# ML estimates for known or invented materials (not calculations)

Crystal & Method & Remark & Result \\
\hline
Ga on In2AsP(001) & ML-DFT-r2SCAN & - & interface energy E$_{int}$ 0.40 J/m2 \\
KHoS$_{2}$(10-14) [R-3m] on top of calcium orthogermanate (100) [Pnma], coincidence cell 2 & ML-r2SCAN+rVV10 with HSE06 band edges & 4f levels left out & valence-band offset (KHoS$_{2}$ minus Ca$_{2}$GeO$_{4}$) 1.91 eV \\
glassy Ni$_{41}$Nb$_{22}$Ta$_{19}$Co$_{18}$ & ML-DFT-r2SCAN & a learned potential made the glass & mass density (ρ) 10.95 g/cc \\
glassy Ni$_{61}$Zr$_{29}$B$_{10}$ & ML-DFT-r2SCAN & a learned potential made the glass; the modulus is about 15% above a fully relaxed glass's & tensile modulus 113 GPa \\
ScCo on InAlP2(110) & ML-r2SCAN with HSE06 band edges & this method failed a lab check & Schottky barrier to the conduction band 0.82 eV \\
Hf$_{0.57}$Sc$_{0.25}$B$_{0.18}$O$_{1.046}$N$_{0.492}$ glass & ML-DFT-r2SCAN & a learned potential made the glass & static dielectric constant ε$_{0}$ 19.9 \\
amorphous Ga38As14Al15Se13Te20 & an ML model of a learned potential & - & mass density (ρ) 4.70 g/cc \\
(Al$_{2}$O$_{3}$)$_{0.623}$(Ta$_{2}$O$_{5}$)$_{0.264}$(SiO$_{2}$)$_{0.113}$ glass & ML-DFT-r2SCAN & a learned potential made the glass & predicted gap with tail states 3.89 eV \\